# Predictions of a model fitted to DFT for possibly hypothetical materials (not simulated directly)

| formula | functional | remark | ΦBn [eV] |
|---|---|---|---|
| Fm-3m Cu(100) on Pm-3m TlHgF3(110) | ML-r2SCAN+rVV10 with HSE06 band edges | this method failed a lab check | 0.53 |
| P63/mmc Co(0001) on R-3m NaN3(01-12) | ML-r2SCAN+rVV10 with HSE06 band edges | this method failed a lab check | 2.28 |
| ZrH₂(101)/ZnSnO₃(112̄0) interface | ML-r2SCAN+rVV10 with HSE06 band edges | this method failed a lab check | -0.24 |
| CoSi(111)/Sb₂S₃(101) interface | ML-r2SCAN+rVV10 with HSE06 band edges | this method failed a lab check | 0.84 |
| In(110)/ZnAs₂(100) interface | ML-r2SCAN+rVV10 with HSE06 band edges | this method failed a lab check | 0.55 |
| TaN(101̄0) [P6̄m2]/AcBr₃(101̄0) interface | ML-r2SCAN+rVV10 with HSE06 band edges | this method failed a lab check | 2.89 |
| Nb(100)/Y₂Ti₂O₇(110) interface | ML-r2SCAN+rVV10 with HSE06 band edges | this method failed a lab check | 0.54 |
| YH₂(111)/Cu₂ZnSnS₄(100) interface | ML-r2SCAN+rVV10 with HSE06 band edges | this method failed a lab check | 0.41 |
| MoB(001)/Sr₄P₂O(001) interface, lattice match 3 | ML-r2SCAN+rVV10 with HSE06 band edges | this method failed a lab check | 0.50 |
| ZrH₂(101)/Zr₃N₄(100) interface | ML-r2SCAN+rVV10 with HSE06 band edges | this method failed a lab check | 0.10 |
| TaSb₂(001)/SnS₂(0001) interface | ML-r2SCAN+rVV10 with HSE06 band edges | this method failed a lab check | 0.56 |
| Fm-3m YSb(100) on Pnnm InS(010), fit 4 | ML-r2SCAN+rVV10 with HSE06 band edges | this method failed a lab check | 0.72 |
| Pm-3m HfRu(110) on Fm-3m PbTe(100) | ML-r2SCAN+rVV10 with HSE06 band edges | this method failed a lab check | -0.23 |
| PtAl(100)/Sc₄C₃(100) interface | ML-r2SCAN+rVV10 with HSE06 band edges | this method failed a lab check | 0.80 |
| Fm-3m Ni(111) on Fdd2 Ba3P4(010) | ML-r2SCAN+rVV10 with HSE06 band edges | this method failed a lab check | 0.47 |
| Fm-3m Au(100) on R-3c IrF3(01-12) | ML-r2SCAN+rVV10 with HSE06 band edges | this method failed a lab check | 2.22 |
| Y₅Ge₃(0001)/Li₂Se(111) interface | ML-r2SCAN+rVV10 with HSE06 band edges | this method failed a lab check | 0.62 |
| MoSi₂(001)/BaGeF₆(101̄0) interface | ML-r2SCAN+rVV10 with HSE06 band edges | this method failed a lab check | 1.70 |
| Fm-3m Co2MnSi(110) on P63mc InN(0001)A | ML-r2SCAN+rVV10 with HSE06 band edges | this method failed a lab check | -0.49 |
| Zr(0001)/BaSe(100) interface | ML-r2SCAN+rVV10 with HSE06 band edges | this method failed a lab check | 0.11 |
| Fd-3m MgCu2(100) on Fdd2 Sr3P4(010) | ML-r2SCAN+rVV10 with HSE06 band edges | this method failed a lab check | 0.47 |
| NbRu(111)/Mg₂Si(111) interface | ML-r2SCAN+rVV10 with HSE06 band edges | this method failed a lab check | 0.06 |
| TaNi₂(110)/CaMg₂N₂(0001) interface | ML-r2SCAN+rVV10 with HSE06 band edges | this method failed a lab check | 1.80 |
| P4/mmm PdHg(101) on P4/mbm RbAlF4(001) | ML-r2SCAN+rVV10 with HSE06 band edges | this method failed a lab check | 5.58 |